Approximate values from a learned model for known or invented materials (not first-principles results):

Calculations on Lu3H6Br2Cl (R-3m) with ML-HSE yield a predicted band gap of 2.47 eV.

Calculations on ScSbO4 (P2_1/c) with ML-DD-RSH-CAM with spin-orbit coupling yield a predicted band gap of 5.52 eV.

Calculations on C13H19N3Cl5 (P2_1) with ML-HSE yield a predicted band gap of 3.09 eV.

With ML-HSE, we obtain for Hf8C2O (C2/m) a predicted band gap of 0.00 eV.

With ML-HSE, we obtain for BaAcNpGa2B2O12 (P-1) a predicted band gap of 2.57 eV.

With ML-HSE, we obtain for Cs2NaGdH6 (Fm-3m) a predicted band gap of 3.65 eV.

Calculations on Sn3(GeO4)2 (P2_1/c) with ML-HSE yield a predicted band gap of 3.15 eV.

With ML-HSE, we obtain for ZnSn6PbO12 (P2_1/c) a predicted band gap of 2.34 eV.

Calculations on PbPt2S6 (Pbcn) with ML-HSE yield a predicted band gap of 1.18 eV.

Calculations on Li6C3Cl2 (C2/m) with ML-HSE yield a predicted band gap of 2.62 eV.

With ML-HSE, we obtain for CaTa2O(P4O13)(P2O7) (C2/m) a predicted band gap of 4.79 eV.

Calculations on Mg8ZnCd7TeSe7S8 (P-1) with ML-HSE yield a predicted band gap of 2.42 eV.

With ML-HSE, we obtain for LiAl5Sb5I (R3m) a predicted band gap of 1.70 eV.

With ML-HSE, we obtain for V8Cu2Sb6O29 (P2_1/c) a predicted band gap of 1.56 eV.

Calculations on ordered In0.0625Ga1.9375SnTe (P2) with ML-HSEsol yield a predicted band gap of 0.68 eV.

Calculations on K4MgP2 (R-3m) with ML-HSE yield a predicted band gap of 1.41 eV.